GaAs/GaSb on GaSb(001) was studied in ML-HSE06 + spin-orbit coupling (remark: this method failed a lab check), where its CBO (GaSb − GaAs) equals 0.8 eV.

Within ML-HSE06 + spin-orbit coupling, the InGaAs (37.5% In)/In0.0625Al0.0625Ga0.875Sb interface grown on GaSb(001) (remark: this method failed a lab check) is found to have a CBO (In0.0625Al0.0625Ga0.875Sb − In0.375Ga0.625As) of 0.8 eV.

the MgS/HgMgS (12.5% Hg) interface grown on GaAs(110) was studied in ML-HSE06 + spin-orbit coupling (remark: this method failed a lab check), where its CBO (Hg0.125Mg0.875S − MgS) equals -0.7 eV.

the AlSb/Hg0.125Cd0.8125Mg0.0625Se interface grown on Zn0.625Cd0.375Se(001) was studied in ML-HSE06 + spin-orbit coupling (remark: this method failed a lab check), where its CBO (Hg0.125Cd0.8125Mg0.0625Se − AlSb) equals -1.0 eV.

Within ML-HSE06 + spin-orbit coupling, Ge/Al0.3125Ga0.6875As on Ge(001) (remark: this method failed a lab check) is found to have a CBO (Al0.3125Ga0.6875As − Ge) of 0.2 eV.

the InAlP (62.5% In)/CdMgS (12.5% Cd) interface grown on GaAs(001) was studied in ML-HSE06 + spin-orbit coupling (remark: this method failed a lab check), where its CBO (Cd0.125Mg0.875S − In0.625Al0.375P) equals 0.0 eV.

Within ML-HSE06 + spin-orbit coupling, Ge0.875Sn0.125/Hg0.0625Zn0.9375Se on GaAs(001) (remark: this method failed a lab check) is found to have a CBO (Hg0.0625Zn0.9375Se − Ge0.875Sn0.125) of 0.1 eV.

Within ML-HSE06 + spin-orbit coupling, the In0.3125Al0.6875As0.4375Sb0.5625/In0.8125Ga0.1875As0.4375Sb0.5625 interface grown on MgS0.5Se0.5(110) (remark: this method failed a lab check) is found to have a CBO (In0.8125Ga0.1875As0.4375Sb0.5625 − In0.3125Al0.6875As0.4375Sb0.5625) of -0.6 eV.

In0.875Al0.125As/In0.875Ga0.125P on GaAs(001) was studied in ML-HSE06 + spin-orbit coupling (remark: this method failed a lab check), where its CBO (In0.875Ga0.125P − In0.875Al0.125As) equals 0.3 eV.

the In0.8125Al0.1875As0.1875P0.8125/InGaAs (37.5% In) interface grown on InAs0.625Sb0.375(001) was studied in ML-HSE06 + spin-orbit coupling (remark: this method failed a lab check), where its CBO (In0.375Ga0.625As − In0.8125Al0.1875As0.1875P0.8125) equals -0.5 eV.

Within ML-HSE06 + spin-orbit coupling, the ZnMgSe (43.75% Zn)/CdMgSe (18.75% Cd) interface grown on InP(001) (remark: this method failed a lab check) is found to have a CBO (Cd0.1875Mg0.8125Se − Zn0.4375Mg0.5625Se) of -0.1 eV.

the InAlP (6.25% In)/SiSn (9.375% Sn) interface grown on Si(001) was studied in ML-HSE06 + spin-orbit coupling (remark: this method failed a lab check), where its CBO (Si0.90625Sn0.09375 − In0.0625Al0.9375P) equals 0.0 eV.